According to ML-r2SCAN with HSE06 band edges, a Ba-for-Bi substitution in monoclinic Bi2Sr2O2Se3 (space group C2/m) (remark: further charges may be stable) has a transition level ε(0/-) measured from the VBM of 0.00 eV.